# Approximate values from a learned model for materials that may not exist

With ML-r2SCAN+rVV10, we obtain for Dy(NO3)3 in #76 a bulk modulus of 28.9 GPa.
Calculations on the CrBe/Al2O3 interface, interfacial oxygen 4.5 nm⁻² with ML-r²SCAN (remark: a learned potential made the glass; this method failed a lab check) yield an effective work function of 4.36 eV.
Calculations on NdPO3 in #14 with ML-r²SCAN yield a static permittivity of 11.4.
With ML-r2SCAN+rVV10, we obtain for bilayer Nb3SeTe6 (remark: this method failed a lab check) a work of separation of 0.374 J/m².
Calculations on Ti2V5BiO14 in #99 with ML-r2SCAN+U and HSE06 yield an electronic permittivity of 5.91.
With ML-r²SCAN, we obtain for a dilute Ga dopant in face-centered cubic Au a heat of solution from its element of -0.22 eV.
With ML-r²SCAN, we obtain for the Sr4In(100) surface in #2 an adsorption energy of H by r2SCAN of -0.85 eV.
With ML-r2SCANh, we obtain for NaAg7Rh8Se16 in Cm an estimated band gap of 0.79 eV.